Predictions of a model fitted to DFT for known or invented materials (not first-principles results).

1. Sc3Bi2Te [P-3m1]: ML-r²SCAN+rVV10 Debye temperature 260 K
2. Ti2FePtC [P4/mmm]: ML-DFT-r2SCAN Debye temperature 468 K
3. Ca3Au2As [P-3m1]: ML-DFT-r2SCAN Debye temperature 218 K
4. Hf6IrGa2 [P-62m]: ML-DFT-r2SCAN Debye temperature 270 K